Machine-learning estimates, not calculations

- zincite (ZnO), extra, interstitial H atom beside Be substituting for Zn: estimated HSE06 binding energy (positive if they attract) (between neutral defects) 0.42 eV
- alpha-Al2O3 in R-3c, Ge_Al-K_i complex: surrogate HSE06 pair binding energy at total charge -2 2.15 eV
- m-HfO2, interstitial Be next to a Cr_i interstitial: ML-estimated HSE06 defect-pair binding energy for Be_i(+2) + Cr_i(+4) → Be_i–Cr_i(+6) -1.29 eV
- diamond cubic Si in Fd-3m, Se on Si's site next to interstitial F: ML-estimated HSE06 binding energy associated with Se_Si(0) + F_i(+1) → Se_Si–F_i(+1) 1.49 eV
- sinoite (Si2N2O), one K atom in place of a host Si atom directly beside one Li atom in place of a host Si atom: surrogate HSE06 binding energy of the pair in charge state -1 2.94 eV
- wurtzite AlN, complex of the Si-on-N substitution and Ga substituting for Al at nearest-neighbour separation: ML-estimated HSE06 binding energy (positive if they attract) (Fermi level at the valence band's top) 0.94 eV
- monoclinic Ga2O3, nearest-neighbour configuration of one N atom in an interstitial position and the In_Ga substitutional defect: surrogate HSE06 binding energy for E_F pinned at the host's own trapped hole's level -0.34 eV
- rock-salt MgO, nearest-neighbour pair of a single P atom replacing O and As substituting for O: ML-predicted HSE06 defect-pair binding energy for As_O(0) + P_O(-1) → As_O–P_O(-1) 0.93 eV
- 3C-SiC in F-43m, Ga_Si substitutional defect with a single K interstitial as its nearest neighbour: estimated HSE06 neutral binding energy 2.67 eV
- wurtzite GaN, Ge_Ga-K_Ga complex: ML-predicted HSE06 binding energy with the Fermi level at the conduction band's bottom 1.02 eV
- β-Si3N4, carbon substituting for nitrogen paired with iron in place of one silicon atom: estimated HSE06 binding energy (attraction positive) for C_N(+1) + Fe_Si(0) → C_N–Fe_Si(+1) 0.85 eV
- diamond-cubic Ge in Fd-3m, Si_Ge-Te_Ge complex: ML-HSE06 binding energy of the pair in charge state +2 -0.08 eV